Estimated by a model fitted to DFT

When the P_O–Al_Hf pair in HfO2 (No. 29) is calculated with estimated HSE06 hybrid DFT, the binding energy (Al_Hf^{1-} + P_O^{7+} ⇌ (Al_Hf–P_O)^{6+}, positive means attraction) is 3.49 eV.

When the Se_O–C_O pair in monoclinic ZrO2 (No. 14) is calculated with ML-predicted HSE06 hybrid DFT, the binding energy (n-type limit, EF = Ec, positive means attraction) is 0.18 eV.

We ran surrogate HSE06 hybrid DFT on the Cr_i–Sn_Al pair in wurtzite AlN (No. 186) and found that its binding energy (Sn_Al^{0} + Cr_i^{0} ⇌ (Sn_Al–Cr_i)^{0}, positive means attraction) is 1.16 eV.

When the Li_i–Pd_Si pair in diamond cubic Si (No. 227) is calculated with ML-estimated HSE06 hybrid DFT, the binding energy (p-type limit, EF = Ev, positive means attraction) is -0.09 eV.

We ran ML-estimated HSE06 hybrid DFT on the Cu_i–F_C pair in 4H-SiC and found that its binding energy (F_C^{1+} + Cu_i^{1+} ⇌ (F_C–Cu_i)^{2+}, positive means attraction) is 0.8 eV.

When the Si_Al–Mn_Al pair in theta-Al2O3 is calculated with ML-predicted HSE06 hybrid DFT, the binding energy (EF = Ev + Eg/2, positive means attraction) is 0.67 eV.

We ran ML-estimated HSE06 hybrid DFT on Be on Ga's site next to Cl on N's site in wurtzite GaN (P63mc) and found that its binding energy (p-type limit, EF = Ev, positive means attraction) is 1.58 eV.

We ran ML-HSE06 hybrid DFT on the Si_O–As_O pair in beta-Ga2O3 (No. 12) and found that its binding energy (As_O^{1+} + Si_O^{2+} ⇌ (As_O–Si_O)^{3+}, positive means attraction) is 2.04 eV.